Rough figures, taken from calculations and perturbed at random

polar orthorhombic HfO2, first-neighbour pair formed by Mg substituting for Hf and a single La atom replacing Hf by approximate HSE06 (remark: the host may rearrange around La_Hf–Mg_Hf(+2); the host may rearrange around La_Hf–Mg_Hf(+1)) -> ε(+2/+1) − E_V 0.51 eV